Neural-network predictions for materials that may not exist (not first-principles results)

With ML-r2SCAN+D3, we obtain for a-Ga8Ge29As30Se33 (remark: a learned potential made the glass) a formation energy of -0.10 eV per atom. Calculations on SrSb2O6(11-20)/monoclinic ZrO2(110) with ML-r2SCAN+rVV10 (remark: this method failed a lab check) yield a W_sep of 1.90 J/m2.